| compound | space group | method | resistivity at 300 K [μΩ cm] |
|---|---|---|---|
| Cr₈CdSnWAu₂ | No. 166 | ML-r2SCAN | 75 |